Machine-learning estimates, not calculations

The Sn vacancy beside a Sr atom occupying a Sn site in tetragonal rutile SnO2 was studied in ML-HSE06 (remark: shallow levels aren't counted), where its +2/+1 level relative to the VBM equals 0.13 eV. Within surrogate HSE06, the As_N-Sn_Al pair in wurtzite AlN (remark: shallow levels aren't counted) is found to have a thermodynamic +1/-1 level above the valence band of 4.29 eV. Within estimated HSE06, the Co_i-Si_i pair in diamond cubic Si (Fd-3m) (remark: shallow levels aren't counted) is found to have a +1/0 level relative to the VBM of 0.56 eV. A Fe_Hf substitution next to a N_i interstitial in monoclinic HfO2 was studied in surrogate HSE06 (remark: shallow levels aren't counted), where its ε(0/-1) above the valence band maximum equals 2.74 eV.